These calculated values have been blurred a little, so none is exact.

For the Tl(0001)/Sb2Te3 monolayer contact (remark: this method failed a lab check: a barrier's change between two contacts, against spectra), the hole barrier expected from approximate r2SCAN+rVV10 with HSE06 band edges is about 1.09 eV.
Going by approximate r2SCAN+rVV10 with HSE06 band edges, the hole barrier for a film of tetragonal TaO2(100) on monoclinic Mg3P2O8(011) (remark: this method failed a lab check: a barrier's change between two metals on one substrate) should be 4.45 eV.
What does approximate r2SCAN+rVV10 with HSE06 band edges give for the hole barrier of a film of hexagonal MoP(10-10) on orthorhombic SrSnO3(001) (remark: this method failed a lab check: a barrier's change between two metals on one substrate)? about 3.3 eV.
Approximate r2SCAN+rVV10 with HSE06 band edges puts the hole barrier for a film of hexagonal Co(10-11) on monoclinic NiWO4(010) (remark: this method failed a lab check: a barrier's change between two metals on one substrate) at about 2.95 eV.
The approximate r2SCAN with HSE06 band edges functional places the hole barrier for the Ge(110)/Pb interface at about -0.30 eV.
What does approximate r2SCAN with hybrid band edges give for the hole barrier of amorphous Y0.9Hf0.1O1.55/InAs (remark: a learned potential made the glass; this method failed its lab check)? about 2.1 eV.
For the 4H-SiC(0001)/ErS interface (remark: this method failed its lab check; 4f levels left out), the hole barrier at the approximate r2SCAN with HSE06 band edges level of theory is 1.7 eV.
In the case of a film of cubic CoAl(100) on tetragonal ZnAl2Te4(100) (remark: this method failed a lab check: a barrier's change between two metals on one substrate), the hole barrier from approximate r2SCAN+rVV10 with HSE06 band edges is about 0.2 eV.
Going by approximate r2SCAN+rVV10 with HSE06 band edges, the hole barrier for Fm-3m Cu(111) on P63/mmc BN(0001) (remark: this method failed a lab check: a barrier's change between two metals on one substrate) should be about 2.8 eV.
The predicted hole barrier for the O-terminated diamond(110)/Pt2Ga3 interface (remark: this method failed its lab check), using approximate r2SCAN with HSE06 band edges, is 1.78 eV.
Based on approximate r2SCAN+rVV10 with HSE06 band edges, the hole barrier for P63/mmc NbSe2(0001) on Fd-3m Si(111) (remark: this method failed a lab check: a barrier's change between two metals on one substrate) is estimated at about 0.65 eV.
For a film of monoclinic TaSe3(10-1) on rhombohedral GeTe(11-20) (remark: this method failed a lab check: a barrier's change between two metals on one substrate), the hole barrier at the approximate r2SCAN+rVV10 with HSE06 band edges level of theory is about -0.1 eV.
For reference, the approximate r2SCAN+rVV10 with HSE06 band edges hole barrier for P42/n Zr3Si(110) on R-3c LaAlO3(10-14) (remark: this method failed a lab check: a barrier's change between two metals on one substrate) is about 4.41 eV.
